Estimated by a model fitted to DFT

Calculations on a film of hexagonal GaN (10-10) on InSe (0001) (P63/mmc) with surrogate r²SCAN+rVV10 yield a work of separation of 0.35 J/m².

With surrogate r²SCAN+rVV10, we obtain for a film of cubic MgAu (100) on cubic Nb3Ge (100) a work of separation of 3.04 J/m².

Calculations on a film of hexagonal MoP (10-11) on hexagonal BeO (10-10) with surrogate r²SCAN+rVV10 (remark: this method failed a lab check: work of separation) yield a work of separation of 1.55 J/m².

With surrogate r²SCAN+rVV10, we obtain for a film of monoclinic MoTe2 (001) on rhombohedral RbLuSe2 (0001) (remark: this method failed a lab check: work of separation) a work of separation of 0.33 J/m².

With surrogate r²SCAN+rVV10, we obtain for a film of tetragonal Y2BiO2 (101) on cubic GaAs (111)B (remark: this method failed a lab check: work of separation) a work of separation of 1.42 J/m².

Calculations on a film of tetragonal Pt2Si (100) on cubic TaIr3 (100) with surrogate r²SCAN+rVV10 yield a work of separation of 4.61 J/m².

With surrogate r²SCAN+rVV10, we obtain for a film of cubic CaF2 (111) on GaSe (0001) (P-6m2) a work of separation of 0.32 J/m².

Calculations on a film of tetragonal RbAgO (110) on monoclinic Al2O3 (100) with surrogate r²SCAN+rVV10 yield a work of separation of 0.42 J/m².